Estimated by a model fitted to DFT

| formula | method | remark | result |
|---|---|---|---|
| orthorhombic Ir2Si (001)/trigonal MgCl2 (0001) junction | ML-r2SCAN+rVV10 | this method failed a lab check: work of separation | work of separation per unit area 0.3 J/m^2 |
| cubic ScB12 (100)/cubic Si (100) junction | ML-r2SCAN+rVV10 | this method failed a lab check: work of separation | work of separation per unit area 2.6 J/m^2 |
| trigonal SiO2 (10-11)/cubic SrTe (100) junction | ML-r2SCAN+rVV10 | - | work of separation per unit area 1.42 J/m^2 |
| trigonal MgI2 (0001)/rhombohedral RbLuSe2 (0001) junction | ML-r2SCAN+rVV10 | - | work of separation per unit area 0.21 J/m^2 |
| rutile IrO2 (110)/orthorhombic Ca2SnO4 (101) junction | ML-r2SCAN+rVV10 | this method failed a lab check: work of separation | work of separation per unit area 1.47 J/m^2 |
| orthorhombic NiSi (011)/cubic CdTe (100) junction | ML-r2SCAN+rVV10 | this method failed a lab check: work of separation | work of separation per unit area 0.81 J/m^2 |
| Fm-3m Ag(100) on I-42d CdSiAs2(110) | ML-r2SCAN+rVV10 | this method failed a lab check: work of separation | work of separation per unit area 1.26 J/m^2 |
| monoclinic As2Se3 (010)/cubic GeTe (110) junction | ML-r2SCAN+rVV10 | - | work of separation per unit area 0.38 J/m^2 |
| orthorhombic HfSi (001)/monoclinic Ta2O5 (110) junction | ML-r2SCAN+rVV10 | this method failed a lab check: work of separation | work of separation per unit area 1.61 J/m^2 |
| cubic V3Si (100)/α2-Ti3Al (10-10) junction | ML-r2SCAN+rVV10 | - | work of separation per unit area 4.62 J/m^2 |
| cubic YIr2 (110)/monoclinic AlNbO4 (110) junction | ML-r2SCAN+rVV10 | this method failed a lab check: work of separation | work of separation per unit area 1.81 J/m^2 |
| tetragonal TiAl (101)/CsCl-type TbZn (111) junction | ML-r2SCAN+rVV10 | - | work of separation per unit area 2.71 J/m^2 |
| cubic HfB12 (110)/orthorhombic Ru2Si (010) junction | ML-r2SCAN+rVV10 | - | work of separation per unit area 5.15 J/m^2 |
| hexagonal Ru2B3 (10-10)/Mn5Si3-type Y5Si3 (10-10) junction | ML-r2SCAN+rVV10 | - | work of separation per unit area 3.85 J/m^2 |
| orthorhombic TiGe2 (010)/hexagonal MoSe2 (0001) junction | ML-r2SCAN+rVV10 | this method failed a lab check: work of separation | work of separation per unit area 0.38 J/m^2 |
| TiN(001) on MoO2(010) (tugarinovite structure) | ML-r2SCAN+rVV10 | this method has passed no lab check, and failed one on pairs that react | interface separation energy 1.71 J/m^2 |
| TaN (11-20) (P-6m2)/hexagonal Ho (10-10) junction | ML-r2SCAN+rVV10 | - | work of separation per unit area 3.41 J/m^2 |
| P63/mmc Zn(0001) on F-43m TbNiSb(110) | ML-r2SCAN+rVV10 | this method failed a lab check: work of separation | work of separation per unit area 1.54 J/m^2 |
| C15 YRh2 (111)/α-Pt2Si (101) junction | ML-r2SCAN+rVV10 | - | work of separation per unit area 3.36 J/m^2 |
| orthorhombic PdSi (101)/half-Heusler TmNiSb (110) junction | ML-r2SCAN+rVV10 | this method failed a lab check: work of separation | work of separation per unit area 2.25 J/m^2 |
| I4/mmm NbGa3(112) on P42/nmc ZrO2(100) | ML-r2SCAN+rVV10 | this method failed a lab check: work of separation | work of separation per unit area 1.27 J/m^2 |
| tetragonal Nb3Si (100)/tetragonal WO3 (001) junction | ML-r2SCAN+rVV10 | this method failed a lab check: work of separation | work of separation per unit area 2.57 J/m^2 |
| rhombohedral GaF3 (10-14)/sillenite Bi12GeO20 (110) junction | ML-r2SCAN+rVV10 | - | work of separation per unit area 0.97 J/m^2 |
| Rh(111) on N-ended Ti3AlN(001) (antiperovskite structure) | ML-r2SCAN+rVV10 | this method has passed no lab check, and failed one on pairs that react | interface separation energy 4.5 J/m^2 |